Properties predicted by machine learning for materials that may not exist

Task: estimate the ML-DFT-r2SCAN result for BiHg$_{4}$InNa$_{2}$S$_{8}$ in Iba2 (temperature: 300 K).
Answer: κ$_{L}$ at 100 nm grain size 0.49 W m⁻¹ K⁻¹